Values estimated by a neural network.

When a film of V3B2 on c-BN (110) is calculated with ML-r2SCAN with HSE06 band edges (remark: this method failed a lab check), the φ_Bn is 3.07 eV.

We ran ML-r2SCAN on Dy5Au2Bi (space group I4/mcm) and found that its incompressibility is 68 GPa.

When MgZnV4O12 (space group P1) is calculated with ML-r2SCAN+U, the estimated energy gap is 2.89 eV.

We ran ML-r2SCAN on MnPd3Ge2 (space group Pnma) and found that its shear elastic modulus is 43.3 GPa.

When a Mg0.5625Hg0.4375S/Si0.5Ge0.4375Sn0.0625 heterostructure, coherently strained to (001)-oriented GaAs0.75Sb0.25 is calculated with ML-HSE06+SOC (remark: this method failed a lab check), the VBO (first layer − the second layer) is -1.65 eV.

When an In0.375Al0.375Ga0.25P/In0.375Al0.5Ga0.125As heterostructure, coherently strained to (001)-oriented GaAs is calculated with ML-HSE06+SOC (remark: this method failed a lab check), the VBO (first layer − the second layer) is -0.53 eV.

We ran ML-HSE06 on the (110) face of SnMgN2 (space group Pna21) (from the bulk band edges) and found that its VBM depth below vacuum is 5.95 eV.

We ran ML-r2SCAN+rVV10 on PdSr3Ba (space group Cmc21) and found that its incompressibility is 14.6 GPa.

We ran ML-r2SCAN on Ba7O9 (space group P-1) and found that its ε_inf is 3.84.

We ran ML-r2SCAN+rVV10 on In0.56Sn0.44O1.72 glass (remark: a learned potential made the glass) and found that its mass density ρ_m is 6.76 g cm⁻³.

When the (100) surface of CsYbAsCu3 (space group P21/c) is calculated with ML-r2SCAN+rVV10, the surface energy σ is 0.28 J m⁻².

We ran ML-r2SCAN on a-HfSiO4 covered by crystalline VW (remark: a learned potential made the glass) and found that its unrelaxed work of separation is 2.25 J m⁻².

When the (001) face of CrKP2S7 (space group C2) is calculated with ML-r2SCAN, the VBM depth below vacuum is 5.18 eV.

When Bi4Pd4Hf3 (space group I-42m) is calculated with ML-r2SCAN, the estimated energy gap is 0.31 eV.

We ran ML-HSE06+SOC on an AlP0.125As0.875/GaP0.75As0.25 heterostructure, coherently strained to (110)-oriented GaP (remark: this method failed a lab check) and found that its CBO (second layer − the first layer) is 0.63 eV.

When a C-for-P substitution (CP) in CaSr2P2 (space group Ibam) (at the chemical potential limit most favorable to the defect) is calculated with ML-r2SCAN+rVV10 with HSE06 band edges (remark: further charges may be stable), the defect formation energy E^f for a mid-gap Fermi level is 2.57 eV.

We ran ML-r2SCAN on a dilute Ti solute in Ga (space group Fm-3m) and found that its solution enthalpy referenced to the pure solute element is -1.07 eV.

We ran ML-HSE06 on Ba5NbFeSn2O13 (space group R3) and found that its ε_inf is 4.28.

When Hf3Te2Se4O18 (space group P-1) (at 300 K) is calculated with ML-r2SCAN, the κ_lat without phonon-isotope scattering is 1.28 W m⁻¹ K⁻¹.

We ran ML-r2SCAN+rVV10 on ML MoS2 in contact with Sb (01-12) and found that its unrelaxed work of separation W_sep is 0.36 J m⁻².

When GaRh2Hf6 (space group Immm) is calculated with ML-r2SCAN, the free-carrier plasma frequency is 1.97 eV.

When Ga0.69Y0.19Li0.12O1.38 glass is calculated with ML-r2SCAN with HSE06's shift (remark: a learned potential made the glass; this method failed a lab check), the estimated Tauc gap energy E_T is 3.90 eV.

We ran an ML model of the study of a defect (r2SCAN+rVV10, against HSE06's band edges) on Ge on Sb's site in BiSb7Te12 (space group C2/m) (remark: further charges may be stable) and found that its defect formation energy at mid-gap under the most favorable growth conditions is -0.19 eV.

We ran ML-r2SCAN+rVV10 on the (110) face of ZrZn3S5 (space group Pmn21) and found that its surface energy σ is 0.55 J m⁻².

When a dilute Al solute in Rh is calculated with ML-r2SCAN, the solution enthalpy referenced to the pure solute element is -2.01 eV.

We ran ML-r2SCAN+U+rVV10 on Hg2NiCaKBr8 (space group P1) and found that its hole effective mass is 5.6 m0.

We ran ML-r2SCAN+rVV10 on Gd3CBr5 (space group P-3m1) and found that its formation energy is -1.80 eV/atom.

We ran ML-r2SCAN on a-ZrO2 covered by largely disordered W (remark: a learned potential made the glass) and found that its unrelaxed work of separation is 3.24 J m⁻².

We ran ML-r2SCAN+rVV10 with HSE06 band edges on ML InSe in contact with Ti (10-11) (remark: this method failed a lab check) and found that its φ_Bn is 0.91 eV.

When MnSiZn2 (space group Immm) is calculated with ML-r2SCAN, quasi-harmonic to first order, the mean linear thermal expansion coefficient at 300 K from r2SCAN is 17.9 10⁻⁶/K.

We ran ML-r2SCAN on Be10Zn2Cd3Te15 (space group P-1) and found that its incompressibility is 50.5 GPa.

When W2MoFeIn4Sc2 (space group P4/mbm) is calculated with ML-r2SCAN, the incompressibility is 119 GPa.